# Learned estimates of DFT results for known or invented materials

Calculations on a Co4AsSb3(001) slab (space group P21/m, No. 11) with ML-RPBE yield an adsorption energy of H by RPBE of -0.2 eV. With ML-RPBE, we obtain for the (11-20) surface of Tl3BiSe3 (space group R3m) an adsorption energy of O by RPBE of 1.6 eV. With ML-RPBE, we obtain for the (001) surface plane of Ti2FeCo5 intermetallic (space group I4/mmm, No. 139) an adsorption energy of N by RPBE of -1.6 eV. With an ML model of the study of adsorption in HSE06+D4 (starting from r2SCAN's structures), we obtain for a RaTiB2O6(10-14) slab (space group R-3, No. 148) an adsorption energy of OH by HSE06+D4 of 1.8 eV. With ML-RPBE, we obtain for the (001) surface of GeTe3 (space group P4/mmm) an adsorption energy of O by RPBE of 1.3 eV. Calculations on the (210) surface plane of NiB (nickel monoboride) (space group Pnma, No. 62) with ML-DFT-r2SCAN yield an adsorption energy of NH3 by r2SCAN of -1.1 eV. With ML-RPBE, we obtain for the (103) surface plane of Sc2TiN (scandium titanium nitride) (space group Immm, No. 71) an adsorption energy of H by RPBE of -0.9 eV. Calculations on the (110) surface of PbO (space group P213) with ML-RPBE yield an adsorption energy of H by RPBE of 0.4 eV. Calculations on the (101) surface of ZrO2 (space group P42/nmc) with ML-DFT-r2SCAN yield an adsorption energy of Cl by r2SCAN of 0.5 eV. Calculations on the (001) surface of Mo12PSi3 (space group Pmmm) with ML-RPBE yield an adsorption energy of C by RPBE of 1.4 eV. With an ML model of the study of adsorption in HSE06 (starting from r2SCAN's structures), we obtain for the (11-21) surface plane of Au2As (gold arsenide) (space group P-62m, No. 189) an adsorption energy of CO by HSE06 of -0.4 eV. Calculations on the (101) surface plane of CdIn2Se4 (cadmium indium selenide) (space group I-42m, No. 121) with ML-BEEF-vdW, on RPBE's structures yield an adsorption energy of O by BEEF-vdW of 1.9 eV. With an ML model of the study of adsorption in HSE06 (starting from r2SCAN+rVV10's structures), we obtain for the (010) surface plane of ScFe2Pd8 intermetallic (space group C2/m, No. 12) an adsorption energy of H by HSE06 of -0.6 eV. With an ML model of the study of adsorption in HSE06+D4 (starting from r2SCAN's structures), we obtain for the (10-11) surface of Ta3RhGe2C (space group P3m1) an adsorption energy of S by HSE06+D4 of -2.8 eV. With ML-DFT-r2SCAN, we obtain for the (111) surface plane of La2Zn9In6Co3 intermetallic (space group P-4m2, No. 115) an adsorption energy of OH by r2SCAN of -1.3 eV. With ML-RPBE, we obtain for the (110) surface of ZrSi54 (space group F-43m) an adsorption energy of CO by RPBE of -1.0 eV.